Within ML-HSE06 hybrid DFT, Ge3CO8 [R32] is found to have an optical index n of 1.609.
Cu4B6Ir8PdPt7 [P-3m1] was studied in ML-r2SCAN meta-GGA, where its absorptive part of the interband relative permittivity at 1 eV equals 43.8.